ML-HSE06 gives Yb on Ca's site in Na13Ca3Si2Sb3P6 (space group P4/nmm) (remark: further charges may be stable) a transition level ε(+1/0) measured from the VBM of 0.34 eV. ML-DD-RSH-CAM predicts that a substitutional Mo impurity at the vanadium site (Mo_V) in ZnV2O6 (space group C2/m) (remark: further charges may be stable) has a transition level ε(+1/0) measured from the VBM of 2.97 eV. ML-r²SCAN with HSE06 band edges predicts that Nb on Ti's site in TiAs2O7 (space group C2/c) (remark: further charges may be stable) has a transition level ε(+1/0) measured from the VBM of 3.84 eV. ML-HSE06 predicts that a substitutional P impurity at the S site (P_S) in YCuTeS (space group P2_1/c) (remark: further charges may be stable) has a transition level ε(+1/0) measured from the VBM of 0.01 eV. ML-r²SCAN+rVV10 with HSE06 band edges gives antisite Cs on the As sublattice (Cs_As) in CsLi2As (space group Pmmn) (remark: further charges may be stable) a transition level ε(+1/0) measured from the VBM of 1.03 eV. ML-HSE06 gives a substitutional Cl impurity at the S site (Cl_S) in HfS3 (space group P2_1/m) (remark: further charges may be stable) a transition level ε(+1/0) measured from the VBM of 1.91 eV. ML-r²SCAN with HSE06 band edges gives a substitutional Tm impurity at the Zn site (Tm_Zn) in Zn5Se4S (space group R3m) (remark: further charges may be stable; 4f levels left out) a transition level ε(+1/0) measured from the VBM of 2.43 eV. ML-HSE06 gives a native Cu interstitial (Cu_i) in CuCd2GaSe4 (space group Pmn2_1) (remark: further charges may be stable) a transition level ε(+1/0) measured from the VBM of 1.33 eV. ML-r²SCAN+rVV10 with HSE06 band edges predicts that a substitutional Sn impurity at the In site (Sn_In) in AgInS2 (space group Pnma) (remark: further charges may be stable) has a transition level ε(+1/0) measured from the VBM of 1.36 eV. ML-HSE06 gives Zr on Fr's site in Fr5Y3ZnHg3Se11 (space group Cmcm) (remark: further charges may be stable) a transition level ε(+1/0) measured from the VBM of 1.83 eV. ML-r²SCAN with HSE06 band edges gives C on O's site in Y2W3O12 (space group P21/c) (remark: further charges may be stable) a transition level ε(+1/0) measured from the VBM of 3.35 eV. ML-HSE06 predicts that a substitutional Mn impurity at the Sc site (Mn_Sc) in ScGa3N4 (space group Cm) (remark: further charges may be stable) has a transition level ε(+1/0) measured from the VBM of 1.27 eV. ML-r²SCAN with HSE06 band edges predicts that O vacancy in Rb14Cd2O9 (space group P-3) (remark: further charges may be stable) has a transition level ε(+1/0) measured from the VBM of 2.16 eV. ML-HSE06 predicts that a substitutional Co impurity at the Ca site (Co_Ca) in SrCaSn (space group Pnma) (remark: further charges may be stable) has a transition level ε(+1/0) measured from the VBM of 0.01 eV. ML-DD-RSH-CAM gives C on As's site in BaMgAsF (space group P4/nmm) (remark: further charges may be stable) a transition level ε(+1/0) measured from the VBM of 0.53 eV. ML-HSE06 gives antisite Na on the Nb sublattice (Na_Nb) in NaCa3NbCd12S18 (space group Pnma) (remark: further charges may be stable) a transition level ε(+1/0) measured from the VBM of 0.63 eV. ML-r²SCAN with HSE06 band edges predicts that a substitutional As impurity at the Si site (As_Si) in RuSi (space group P2_13) (remark: further charges may be stable) has a transition level ε(+1/0) measured from the VBM of 0.68 eV. ML-HSE06 gives Hf on Y's site in Y3CuO6 (space group P-1) (remark: further charges may be stable) a transition level ε(+1/0) measured from the VBM of 1.31 eV. ML-DD-RSH-CAM gives a substitutional Se impurity at the As site (Se_As) in CaGa2As2 (space group R-3m) (remark: further charges may be stable) a transition level ε(+1/0) measured from the VBM of 0.38 eV. ML-HSE06 gives a substitutional Cl impurity at the S site (Cl_S) in Cd4BeS5 (space group I-4) (remark: further charges may be stable) a transition level ε(+1/0) measured from the VBM of 2.60 eV. ML-DD-RSH-CAM gives P vacancy in In7AlP8 (space group F-43m) (remark: further charges may be stable) a transition level ε(+1/0) measured from the VBM of 1.20 eV. ML-HSE06 predicts that the Br vacancy (V_Br) in Mn2BaO2Br (space group R-3m) (remark: further charges may be stable) has a transition level ε(+1/0) measured from the VBM of 2.10 eV. ML-HSE06 predicts that a substitutional Sb impurity at the Te site (Sb_Te) in Rb2Te3 (space group Cmc2_1) (remark: further charges may be stable) has a transition level ε(+1/0) measured from the VBM of 0.21 eV. ML-DD-RSH-CAM predicts that As on Se's site in SiSe2 (space group P21/c) (remark: further charges may be stable) has a transition level ε(+1/0) measured from the VBM of 1.10 eV. ML-HSE06 predicts that Tl on S's site in KTlS2 (space group I-42d) (remark: further charges may be stable) has a transition level ε(+1/0) measured from the VBM of 1.59 eV. ML-r²SCAN with HSE06 band edges gives antisite Tl on the W sublattice (Tl_W) in Tl2ZrTa2WO11 (space group P-1) (remark: further charges may be stable) a transition level ε(+1/0) measured from the VBM of 0.61 eV. ML-r²SCAN with HSE06 band edges predicts that a substitutional Fe impurity at the Ca site (Fe_Ca) in monoclinic CaGa2O4 (remark: further charges may be stable) has a transition level ε(+1/0) measured from the VBM of 3.00 eV. ML-r²SCAN with HSE06 band edges predicts that a substitutional Cl impurity at the O site (Cl_O) in Na7TaO6 (space group R3) (remark: further charges may be stable) has a transition level ε(+1/0) measured from the VBM of 4.09 eV. ML-r²SCAN+rVV10 with HSE06 band edges gives a substitutional O impurity at the I site (O_I) in BiI3 (space group R-3) (remark: further charges may be stable) a transition level ε(+1/0) measured from the VBM of 0.65 eV. ML-r²SCAN with HSE06 band edges predicts that the Pb vacancy (V_Pb) in Ti3B2PbO11 (space group P4/nmm) (remark: further charges may be stable) has a transition level ε(+1/0) measured from the VBM of 1.13 eV. ML-r²SCAN+rVV10 with HSE06 band edges predicts that a substitutional In impurity at the Cd site (In_Cd) in CdZnSe2 (space group P-4m2) (remark: further charges may be stable) has a transition level ε(+1/0) measured from the VBM of 1.83 eV. ML-HSE06 gives H at an interstitial site (H_i) in KS2O3 (space group Cc) (remark: further charges may be stable) a transition level ε(+1/0) measured from the VBM of 2.45 eV.